Rough figures, taken from calculations and perturbed at random.

Our approximate r2SCAN estimate of the upper limit on E_mig for 3D diffusion for Ti migration by the interstitial mechanism in HfO2 (Pca21, polar orthorhombic, charge +4) is 3.7 eV.
The predicted migration barrier for 3D diffusion for Bᵢ migration in trigonal GeO₂ (No. 152, α-quartz, singly positive), using approximate r2SCAN, is about 2.68 eV.
What does approximate r2SCAN give for the interface segregation energy E_seg with respect to bulk Si of interstitial F at the Si₀.₅Ge₀.₅/Si(110) interface (1.19×10¹⁴ cm⁻²) (remark: the alloy is an ordered stand-in)? 0.0 eV.
Method: approximate r2SCAN+rVV10 with HSE06 band edges; property: conduction band offset ΔEc (positive if lower in Mo₀.₇₅W₀.₂₅S₂); structure: the 2D heterostructure BiTeI/MoₓW₁₋ₓS₂ (x = 0.75); value: -1.0 eV.
For a system consisting of Cu₂ZnGeSe₄(103) on an AgAlS₂(103) substrate, the approximate r2SCAN+rVV10 with HSE06 band edges valence band offset ΔEv (positive if lower in AgAlS₂) is about 1.3 eV.
Entry for diffusion of the Zn_Nb-V_Nb complex in cubic Nb (No. 229, bcc): approximate r2SCAN impurity-vacancy binding energy (positive for attraction) = about 0.36 eV.
For the transition level (0/2-) above Ev of the Sc–Al complex (Sc_Hf–Al_Zr) in monoclinic ordered Hf₀.₅Zr₀.₅O₂ (No. 7, alloy in an ordered configuration) (remark: the host may rearrange around Al_Zr–Sc_Hf(0); Al_Zr–Sc_Hf can rearrange into a lower defect), approximate HSE06 yields 0.7 eV.
The approximate HSE06 donor level (+/0) below Ec for the Y–Si complex (Y_Hf–Si_Hf) in monoclinic HfO₂ (No. 14) (remark: the host may rearrange around Si_Hf–Y_Hf(+1)) is 5.2 eV.
Our approximate HSE06 estimate of the E_mig along [1 0 1] for Cr migration by the interstitial mechanism in ZrO2 (P21/c, monoclinic, charge +3, unpaired electrons: 3) is about 2.3 eV.
As for diffusion of the Ti_Al-V_Al complex in cubic AlAs (No. 216, zinc-blende, doubly negative), the migration barrier for 3D diffusion with approximate r2SCAN comes out at about 2.1 eV.
Approximate HSE06 | Al on Mg's site next to interstitial H in MgO (Fm-3m) | transition level (2+/0) below Ec | about 1.75 eV
The approximate r2SCAN value of the lowest calculated energy vs. the NN pair (charge -1, separation 3.23 Å) for the P–Be complex (P_N–Be_Ga) in wurtzite GaN (remark: Be_Ga–P_N can rearrange into a lower defect) is about 0.62 eV.
[approximate r2SCAN+rVV10] The interface separation energy for Pd(111) on a Na₃As(0001) substrate (remark: this method failed a lab check: work of separation) is 1.68 J/m2.
